{"compound": "Na2PuI2Cl4", "space_group": "C2/m", "method": "ML-r2SCAN+rVV10", "hole mass [m_e]": 2.60}
{"compound": "amorphous selenium-sulfur (16 at.% Se and 84 at.% S)", "method": "ML-r2SCAN+D3", "remark": "a learned potential made the glass", "estimated gap without tail states [eV]": 2.38}
{"compound": "tetragonal Sc2SiSe", "space_group": "I41/amd", "method": "ML-r2SCAN+rVV10", "shear modulus [GPa]": 56}
{"compound": "MgHf2O5", "space_group": "P-43m", "system": "Mg migration by the vacancy mechanism, charge: 2, path: the easiest", "method": "ML-HSE06 on a learned potential's paths", "migration barrier [eV]": 1.61}
{"compound": "monoclinic Ni2Al3Sc3O11", "space_group": "C2/m", "method": "ML-r2SCAN, quasi-harmonic to first order", "mean linear thermal expansion at 300 K by r2SCAN [10⁻⁶/K]": 5.3}
{"compound": "Mg3Cr/amorphous HfO2 gate stack", "method": "ML-r2SCAN", "remark": "a learned potential made the glass", "unrelaxed work of separation [J/m²]": 1.95}
{"compound": "orthorhombic Pt2V", "space_group": "Immm", "system": "platinum–vanadium anti-site defect pair, charge: 0", "method": "ML-r2SCAN", "energy to exchange two nearby atoms [eV]": 1.44}
{"compound": "monoclinic Lu6Ge4Se4S9", "space_group": "Pm", "method": "ML-r2SCAN+rVV10", "remark": "without LO-TO splitting", "top optical phonon [cm-1]": 339}
{"compound": "orthorhombic MgS2O5(110)", "space_group": "Pbcn", "system": "from the bulk band edges", "method": "ML-HSE06", "ionization energy [eV]": 7.74}
{"compound": "orthorhombic BiMgNa", "space_group": "Pbca", "method": "ML-r2SCAN+rVV10", "hole mass [m_e]": 0.44}
{"compound": "ZnMoO4", "space_group": "C2/m", "method": "ML-r2SCAN+U, with HSE06's ε∞", "static permittivity": 9.7}
{"compound": "NiZr2O5", "space_group": "C2/c", "method": "ML-r2SCAN+U", "remark": "without LO-TO splitting", "top optical phonon [cm-1]": 739}
{"compound": "tetragonal CuRhAl2Sb2(101)", "space_group": "I-42d", "method": "ML-r2SCAN+rVV10", "work function [eV]": 4.59}
{"compound": "Al2Te3", "space_group": "P42/mnm", "system": "(001) surface, from the bulk band edges", "method": "ML-HSE06", "ionization energy [eV]": 5.71}
{"compound": "Lu5SbSe5", "space_group": "C2/m", "method": "ML-r2SCAN+rVV10", "shear modulus [GPa]": 44.7}
{"compound": "triclinic NiGeO3", "space_group": "P-1", "method": "ML-r2SCAN+U", "energy of formation [eV/atom]": -1.63}
{"compound": "tetragonal Al3SbP2", "space_group": "P-4m2", "method": "ML-HSE06", "estimated band gap [eV]": 1.11}
{"compound": "orthorhombic Li3BrF2", "space_group": "Fdd2", "method": "ML-r2SCAN", "energy of formation [eV/atom]": -2.64}
{"compound": "LiSr2PuO6", "space_group": "P21/c", "method": "ML-HSE06", "estimated band gap [eV]": 3.35}
{"compound": "tetragonal Au4Ag3MgBa14", "space_group": "P4mm", "system": "neutral vacancy on the magnesium sublattice, Mg-rich", "method": "ML-r2SCAN", "defect formation energy [eV]": 0.36}
{"compound": "Zn0.9375Cd0.0625S0.375Se0.625/ZnSe on Si0.25Ge0.75(001)", "method": "ML-HSE06 + SOC", "remark": "this method failed a lab check", "electron barrier from the first layer into the second [eV]": 0.04}
{"compound": "Hf/amorphous SiO2 gate stack", "method": "ML-r2SCAN", "remark": "a learned potential made the glass; this method failed a lab check", "effective work function [eV]": 3.71}
{"compound": "stack with a mixed oxide of neodymium (75%) and magnesium (25%) between amorphous SiO2 and amorphous HfO2", "method": "ML-r2SCAN", "remark": "a learned potential made the glass; this method failed a lab check; the HfO2 is largely crystalline", "threshold shift [V]": -0.543}
{"compound": "BaSi2O5(100) covered by LuPd(100), fit 2", "method": "ML-r2SCAN+rVV10 with HSE06 band edges", "remark": "this method failed a lab check", "electron barrier [eV]": 0.96}